Estimated by a model fitted to DFT

With estimated HSE06, we obtain for As on Hf's site next to P on O's site in polar orthorhombic HfO2 a E_B (neutral) of 3.18 eV.